Surrogate-model predictions for real and hypothetical materials (not first-principles results).

Formula & Symmetry & Method & T$_{Debye}$ [K] \\
\hline
U2Nb2C3 & C2/m & ML-r2SCAN & 417 \\
La$_{2}$Si$_{2}$Ba & P4/mbm & ML-r2SCAN & 252 \\
HoBa$_{2}$AsO$_{6}$ & P2$_{1}$/c & ML-r2SCAN & 465 \\
InCo2 & Cmcm & ML-r2SCAN & 325 \\
Fe$_{6}$Y$_{12}$Sb & Im-3 & ML-r2SCAN & 245 \\
V3Cr15Ga2Pt4 & Pmmm & ML-r2SCAN & 433 \\
Cr$_{3}$As & I-4 & ML-r2SCAN & 418 \\
Rh$_{4}$Ga$_{9}$InZn$_{2}$Sc$_{17}$ & P4/mmm & ML-r2SCAN & 369 \\
MoNb$_{5}$Ta$_{2}$ & I4/mmm & ML-r2SCAN & 229 \\
K2Mg2Al8As10PdS7 & P21 & ML-r2SCAN & 309 \\
InRh$_{2}$Sc & Fm-3m & ML-r2SCAN & 384 \\
AuFe$_{3}$ & Fm-3m & ML-r2SCAN & 311 \\
La$_{4}$Na$_{4}$SeS$_{7}$ & C2/c & ML-r2SCAN+rVV10 & 293 \\
Ta$_{4}$Re$_{3}$Si$_{12}$Tc$_{2}$W$_{5}$ & C2/m & ML-r2SCAN & 466 \\
Mg3PtAl3Ge2 & P-62m & ML-r2SCAN & 392 \\
ZnCu$_{7}$ & I4/mmm & ML-r2SCAN & 361 \\